Estimated by a model fitted to DFT

Within ML-estimated r²SCAN+rVV10, a Ta4AlC3(0001)/GeS(100) stack (remark: this method failed a lab check: work of separation) is found to have an ideal work of separation (W_sep) of 2.9 J m⁻². a CoGe(001)/Ti2GaC(0001) stack was studied in ML-estimated r²SCAN+rVV10, where its ideal work of separation (W_sep) equals 4.3 J m⁻². Pb(001) on ThO2(110) (fluorite structure) was studied in ML-estimated r²SCAN+rVV10 (remark: this method failed a lab check: a work of adhesion's change between two substrates), where its separation work equals 0.6 J m⁻². Within ML-estimated r²SCAN+rVV10, a SrAg5(10-10)/TaSb2(10-1) stack is found to have an ideal work of separation (W_sep) of 1.6 J m⁻². Within ML-estimated r²SCAN+rVV10, a Ba3SnO(110)/Nb3Sn(110) stack is found to have an ideal work of separation (W_sep) of 1.9 J m⁻². Within ML-estimated r²SCAN+rVV10, a Co2MnSn(111)/WN(0001) stack is found to have an ideal work of separation (W_sep) of 5.8 J m⁻². Pbam Ru5Si3(010) on Fm-3m YH2(111) was studied in ML-estimated r²SCAN+rVV10, where its ideal work of separation (W_sep) equals 2.6 J m⁻². Within ML-estimated r²SCAN+rVV10, a LaSe(100)/Bi2Se3(0001) stack (remark: this method failed a lab check: work of separation) is found to have an ideal work of separation (W_sep) of 0.9 J m⁻². Within ML-estimated r²SCAN+rVV10, P42/mnm RuO2(110) on I4/mmm Ca4As2O(001) (remark: this method failed a lab check: work of separation) is found to have an ideal work of separation (W_sep) of 1.6 J m⁻². Within ML-estimated r²SCAN+rVV10, a TiTc(110)/RbLaS2(0001) stack (remark: this method failed a lab check: work of separation) is found to have an ideal work of separation (W_sep) of 0.3 J m⁻². Within ML-estimated r²SCAN+rVV10, a MnPt(101)/SrIn2P2(0001) stack (remark: this method failed a lab check: work of separation) is found to have an ideal work of separation (W_sep) of 2.1 J m⁻². Within ML-estimated r²SCAN+rVV10, a Zr3Te(110)/Sc2C(0001) stack is found to have an ideal work of separation (W_sep) of 2.7 J m⁻². Within ML-estimated r²SCAN+rVV10, a V3Sn(100)/IrF3(10-11) stack (remark: this method failed a lab check: work of separation) is found to have an ideal work of separation (W_sep) of 4.2 J m⁻². Within ML-estimated r²SCAN+rVV10, a BeS(110)/Cu2O(110) stack is found to have an ideal work of separation (W_sep) of 1.2 J m⁻². Within ML-estimated r²SCAN+rVV10, a SrTiO3(100)/BaHCl(001) stack is found to have an ideal work of separation (W_sep) of 0.4 J m⁻². a Si(111)/Au2O3(100) stack was studied in ML-estimated r²SCAN+rVV10, where its ideal work of separation (W_sep) equals 4.7 J m⁻². a hexagonal BN(0001)/B2O3(01-11) stack was studied in ML-estimated r²SCAN+rVV10, where its ideal work of separation (W_sep) equals 0.3 J m⁻². Within ML-estimated r²SCAN+rVV10, Pca21 ZrO2(110) on I-43d Bi4Si3O12(110) is found to have an ideal work of separation (W_sep) of 1.5 J m⁻². P6/mmm NdGa2(0001) on C2/m Ni3Sn4(001) was studied in ML-estimated r²SCAN+rVV10, where its ideal work of separation (W_sep) equals 2.4 J m⁻². Pm-3m YPd3(110) on Ama2 Sr2SnS4(010) was studied in ML-estimated r²SCAN+rVV10 (remark: this method failed a lab check: work of separation), where its ideal work of separation (W_sep) equals 1.3 J m⁻². Pnnm Pd2B(110) on I4/m Ti5Se4(100) was studied in ML-estimated r²SCAN+rVV10, where its ideal work of separation (W_sep) equals 1.1 J m⁻². Within ML-estimated r²SCAN+rVV10, R-3m RbYS2(0001) on P4/nmm PrOI(001) is found to have an ideal work of separation (W_sep) of 0.2 J m⁻². Ta2B(101) with a Bi(0001) overlayer was studied in ML-estimated r²SCAN+rVV10 (remark: this method has passed no lab check, and failed one on pairs that react), where its separation work equals 2 J m⁻². Within ML-estimated r²SCAN+rVV10, a Ca(110)/YbSi2(11-21) stack is found to have an ideal work of separation (W_sep) of 2.2 J m⁻². Within ML-estimated r²SCAN+rVV10, P4/nmm NdSF(001) on P-4m2 AlInP2(112) [zincblende (110)] is found to have an ideal work of separation (W_sep) of 0.6 J m⁻². I-42d AgGaSe2(110) on Pnma LaInO3(100) was studied in ML-estimated r²SCAN+rVV10, where its ideal work of separation (W_sep) equals 1.1 J m⁻². a Cu2O(111)/GaS(0001) stack was studied in ML-estimated r²SCAN+rVV10, where its ideal work of separation (W_sep) equals 0.6 J m⁻². an Au(111)/Ni2Ge(100) stack was studied in ML-estimated r²SCAN+rVV10, where its ideal work of separation (W_sep) equals 2.2 J m⁻². a CoSi(110)/Nb(100) stack was studied in ML-estimated r²SCAN+rVV10, where its ideal work of separation (W_sep) equals 4.3 J m⁻². Within ML-estimated r²SCAN+rVV10, Y(0001) on NaTaO3(010) (orthorhombic perovskite structure) (remark: this method failed a lab check: a work of adhesion's change between two substrates) is found to have a separation work of 1.3 J m⁻². Within ML-estimated r²SCAN+rVV10, a LaMg3(111)/YIr2(111) stack is found to have an ideal work of separation (W_sep) of 3.8 J m⁻². Fm-3m Ac(111) on Fm-3m Co(100) was studied in ML-estimated r²SCAN+rVV10, where its ideal work of separation (W_sep) equals 2.9 J m⁻².